Predictions of a model fitted to DFT for real and hypothetical materials (not simulated directly)

Crystal	Space group	System	Theory	Remark	Result
Ac7Mn14AlFeSi15	I4/mmm	(101) surface	ML-DFT (r2SCAN)	-	surface energy 1.31 J/m²
amorphous Al53Se37Ti6Sc4 oxynitride with 30% N	-	-	ML-DFT (r2SCAN)	a learned potential made the glass	formation energy -2.11 eV/atom
Na2SiAs2	Ibam	(010) surface	ML-DFT (r2SCAN)	-	surface energy 0.28 J/m²
Im-3m Ta(100) on P63mc AlN(11-20)	-	-	ML-r2SCAN+rVV10 with HSE06 band edges	this method failed a lab check	electron barrier 2.42 eV
ZnBe2Te3	Pca21	-	ML-hybrid DFT (HSE06)	-	formation energy -0.53 eV per atom
Fm-3m PrN(100)/C2 BaTi2O5(10-1) heterointerface	-	-	ML-r2SCAN+rVV10 with HSE06 band edges	4f levels left out	valence offset (film less substrate) 2.34 eV
amorphous La49W27Cu24 oxide	-	-	ML-r2SCAN+rVV10	a learned potential made the glass	density 6.43 g/cm³
NaHoHf2O6	Imm2	-	ML-r2SCAN+U	-	formation energy -3.63 eV per atom